Crystal	Space group	Method	Result
ZnGeTeF6	P312	ML-DFT (r2SCAN)	high-frequency dielectric constant 3.09
PbTeO₃	Pnma, No. 62	ML-hybrid DFT (HSE06)	high-frequency dielectric constant 4.87
TlSn₂Br₅	I4/mcm, No. 140	ML-r2SCAN and r2SCAN+rVV10	high-frequency dielectric constant 5.61
AlAsO₄	Pbcn, No. 60	ML-HSE06, on the structure from r2SCAN	ε∞ (HSE06) 3.65
Sr₄MnO₅	I4/m, No. 87	ML-r2SCAN+U and HSE06	high-frequency dielectric constant 3.63
perovskite LaErO₃	-	ML-hybrid DFT (HSE06)	high-frequency dielectric constant 4.02
BaLiSb	P-6m2, No. 187	ML-r2SCAN and r2SCAN+rVV10	high-frequency dielectric constant 8.8
ZrNO4	P-1	ML-hybrid DFT (HSE06)	high-frequency dielectric constant 3.37
Sr4FeBiO8	Cmmm	ML-r2SCAN+U and HSE06	high-frequency dielectric constant 4.16
CeSnO4	Cmmm	ML-DFT (r2SCAN)	high-frequency dielectric constant 5.19
Ba₂MgAl₂O₆	I4/mmm, No. 139	ML-DFT (r2SCAN)	high-frequency dielectric constant 3.56
Ag2BeGeS4	I-4	ML-DFT (r2SCAN)	high-frequency dielectric constant 6.44
In₂(Na₂H₆)F₈·2H₂O	P-1, No. 2	ML-DFT (r2SCAN)	electronic dielectric permittivity εel (r2SCAN meta-GGA) 2.26
Ni₂OSe	R3, No. 146	ML-DFT (r2SCAN)	high-frequency dielectric constant 12.2
Ca₂GaSbO₆	P2₁/c, No. 14	ML-hybrid DFT (HSE06)	high-frequency dielectric constant 3.73
Na₂BaSiO₄	I-42m, No. 121	ML-DFT (r2SCAN)	electronic dielectric permittivity εel (r2SCAN meta-GGA) 2.86